Task: estimate the ML-r²SCAN result for the (111) facet of AlTaO4 (aluminum orthotantalate) in P2/c, No. 13.
Answer: mean in-plane tensile surface stress 2.43 N/m

Q: What does ML-r²SCAN give for the (101) surface of Zn7InNi4 in Pnnm?
A: The mean in-plane tensile surface stress is 1.16 N/m.

Q: What does ML-r²SCAN give for the (010) facet of ThTe (thorium monotelluride) in Cmcm, No. 63?
A: The mean in-plane tensile surface stress is 1.41 N/m.

Q: What does ML-r2SCAN+U give for the F9 Fe1 Ga2(0001) surface in P-3m1, No. 164?
A: The mean in-plane tensile surface stress is -0.22 N/m.